Formula  Space group  System  Functional  Ionization potential [eV]
orthorhombic K₂Cu(CO₃)(FCO₃)·2H₂O (011) surface  Pnma  from the bulk band edges  ML-HSE  6.45
CsPbIO6  P6322  (10-12) surface, from the bulk band edges  ML-r²SCAN  7.34
orthorhombic Bi₂O₅Th (210) surface  Pnma  from the bulk band edges  ML-r²SCAN  5.27
orthorhombic FNbO₇V₂ (120) surface  Cmmm  from the bulk band edges  ML-r²SCAN  7.84
orthorhombic Na₄Sb₂Zn (110) surface  C222₁  from the bulk band edges  ML-r²SCAN+rVV10  3.22
Sc4MnZn3Te6Se4  P-43m  (100) surface, from the bulk band edges  ML-HSE  5.97
Li2Sn(OH)6  P21/c  (201) surface, from the bulk band edges  ML-r²SCAN  6.80
rhombohedral AlCdSbSe (112̄0) surface  R3m  from the bulk band edges  ML-HSE  5.40
triclinic Ca₅Ge₃O₁₁ (010) surface  P1̄  from the bulk band edges  ML-r²SCAN+rVV10  5.87
Ge2AsP7Se3  P21  (10-1) surface, from the bulk band edges  ML-HSE  5.69
Sr7Hf(ScO3)6  R-3  (11-20) surface, from the bulk band edges  ML-HSE  4.70
orthorhombic AsCa₂O₃V (010) surface  Pnma  from the bulk band edges  ML-r²SCAN  3.95
tetragonal F₃P₃Ra₁₀Sb₆Sr₅ (411) surface  I4/mcm  from the bulk band edges  ML-r²SCAN+rVV10  2.60
rhombohedral Mg₃MoO₆ (011̄2) surface  R3̄  from the bulk band edges  ML-HSE  7.10
monoclinic BaO₇Sc₄ (110) surface  C2/c  from the bulk band edges  ML-HSE  5.74
AcGeBrO3  I-4m2  (1110) surface, from the bulk band edges  ML-r²SCAN  6.90
RbLuF4  P21/m  (201) surface, from the bulk band edges  ML-r²SCAN  8.05
BiMgO(PO4)  P-1  (010) surface, from the bulk band edges  ML-HSE  8.32
tetragonal FeO₄P (110) surface  I4₁md  from the bulk band edges  ML-r²SCAN  8.05
monoclinic Ca₂GeS₄Sr (012) surface  Pm  from the bulk band edges  ML-HSE  4.39
monoclinic Ca₂Mn₂OP₂ (001) surface  C2/m  from the bulk band edges  ML-r²SCAN  3.56
triclinic C₂₀H₁₅NO₃ (12̄1) surface  P1̄  from the bulk band edges  ML-HSE  5.85
HgNiO2  C2/m  (100) surface, from the bulk band edges  ML-r²SCAN  5.50
tetragonal CdMgS₄Zn₂ (001) surface  P4̄m2  from the bulk band edges  ML-r²SCAN+rVV10  6.04